Machine-learning estimates, not calculations

compound & functional & remark & result \\
\hline
K2Te(111) [Fm-3m] with a HfSe2(0001) [P-3m1] overlayer & surrogate r2SCAN+rVV10 & - & interface separation energy 0.2 J m⁻² \\
MnBi(10-10) [P6_3/mmc] with a MnPt(110) [P4/mmm] overlayer & surrogate r2SCAN+rVV10 & - & interface separation energy 2 J m⁻² \\
GaSb(111)A [F-43m] with an AlB2(0001) [P6/mmm] overlayer & surrogate r2SCAN+rVV10 & this method failed a lab check: work of separation & interface separation energy 1 J m⁻² \\
Bi2Se3(0001) [R-3m] with an Ag(100) [Fm-3m] overlayer & surrogate r2SCAN+rVV10 & this method failed a lab check: work of separation & interface separation energy 0.8 J m⁻² \\
LiGa(111) [Fd-3m] with a Bi2Ir2O7(111) [Fd-3m] overlayer & surrogate r2SCAN+rVV10 & - & interface separation energy 2.2 J m⁻² \\
ZnGeP2(100) [I-42d] with a TiO2(112) [I4_1/amd] overlayer & surrogate r2SCAN+rVV10 & - & interface separation energy 0.9 J m⁻² \\
Fe(110) on top of K-terminated KMgF3(001) & surrogate r2SCAN+rVV10 & this method failed a lab check: a work of adhesion's change between two substrates & work of interfacial separation per unit area 0.3 J m⁻² \\
K2O(110) [Fm-3m] with a BaPd(010) [Cmcm] overlayer & surrogate r2SCAN+rVV10 & this method failed a lab check: work of separation & interface separation energy 0.8 J m⁻² \\